Compound	Symmetry	System	Theory	Heat of solution from its element [eV]
face-centered tetragonal indium metal	-	Ge at infinite dilution	ML-r2SCAN meta-GGA	0.75
columbium	-	Au at infinite dilution	ML-r2SCAN meta-GGA	-0.66
Fe	Im-3m	dilute La solute	ML-r2SCAN meta-GGA	3.83
cobalt metal	I4<sub>1</sub>/amd	Fe at infinite dilution	ML-r2SCAN meta-GGA	0.08
copper	-	Pd at infinite dilution	ML-r2SCAN meta-GGA	-0.33
aluminium	P6<sub>3</sub>/mmc	Mn at infinite dilution	ML-r2SCAN meta-GGA	-0.52
body-centered cubic elemental magnesium	-	V at infinite dilution	ML-r2SCAN meta-GGA	0.95
titanium	P6<sub>3</sub>/mmc	Ga at infinite dilution	ML-r2SCAN meta-GGA	-1.15
Pd	Fm-3m	dilute Hf solute	ML-r2SCAN meta-GGA	-3.78
elemental antimony	C2/m	Al at infinite dilution	ML-r2SCAN+rVV10	0.28